crystal, space group, system, theory, remark, result
amorphous Si47Hf35Sr18 oxynitride with 37% N, -, -, ML-r²SCAN with HSE06's shift, a learned potential made the glass; this method failed a lab check, estimated Tauc gap 4.16 eV
amorphous As23Sb10Si4Te63, -, -, ML-r²SCAN+D3, a learned potential made the glass, estimated E_gap (excl. tail states) 0.99 eV
NaSrMgSbO (001) surface, "Pmmm, orthorhombic", -, ML-r²SCAN+rVV10, -, valence band maximum below the vacuum level 3.01 eV
amorphous B39N61 at 2.188 g/cm³, -, -, ML-r²SCAN, a learned potential made the glass, ε(0) 5.70
PbZrO3/LaGaO3 on SrHfO3(001), -, -, an ML model of a dielectric-dependent hybrid + SOC, this method failed a lab check, conduction band offset of the second layer with respect to the first layer 1.00 eV
AgCu2ZrTe4, P-42m, -, ML-r²SCAN, -, formation energy per atom -0.41 eV/atom
Zn0.0625Mg0.9375S/GaAs on GaAs(110), -, -, ML-HSE06 + SOC, this method failed a lab check, valence band offset of the first layer with respect to the second layer -2.41 eV
"amorphous silicon-tellurium-selenium (43 at.% Si, 23 at.% Te and 34 at.% Se)", -, -, ML-r²SCAN+rVV10, a learned potential made the glass, density ρ 3.61 g cm⁻³
amorphous Si63Al25B12 oxide, -, -, ML-r²SCAN, a learned potential made the glass, ε(0) 4.39
Ba0.5Sr0.5Sn0.25Ge0.75O3/AgTa0.75Sb0.25O3 on NdGaO3(001), -, -, an ML model of a dielectric-dependent hybrid + SOC, this method failed a lab check, conduction band offset of the second layer with respect to the first layer 1.61 eV
A15 W, -, dilute Mo impurity, ML-r²SCAN, -, solution energy E_sol (elemental solute reference) 0.04 eV
"amorphous titanium-iron-boron (44 at.% Ti, 14 at.% Fe and 42 at.% B)", -, -, ML-r²SCAN, a learned potential made the glass; the modulus is about 15% above a fully relaxed glass's, Young's modulus 210 GPa
Y10Pd3Pt5Rh2, "Ama2, orthorhombic", -, ML-r²SCAN, -, estimated energy gap 0.00 eV
Ag15IrSi16, "Pnma, orthorhombic", -, ML-r²SCAN, -, formation energy per atom 0.10 eV/atom
KGe3O8, Cm, -, ML-HSE06, -, formation energy per atom -1.40 eV/atom
YNiPt, "P-62m, hexagonal", -, ML-r²SCAN, -, Drude plasma energy ħΩ_p 3.07 eV